Q: What does ML-r2SCAN+U give for CoLaO3 (P-1)?
A: The predicted band gap is 1.2 eV.

Q: What does ML-r2SCAN+rVV10 with HSE06 band edges give for monolayer ZrNCl/Rh(100) (remark: this method failed a lab check)?
A: The electron barrier is 0.2 eV.

Q: What does ML-r²SCAN give for W62Ta10B28 metallic glass (remark: a learned potential made the glass; the modulus is about 15% above a fully relaxed glass's)?
A: The Young's modulus is 276 GPa.

Q: What does ML-r²SCAN give for amorphous 94.2In2O3·5.8SiO2 (remark: a learned potential made the glass)?
A: The static dielectric constant is 16.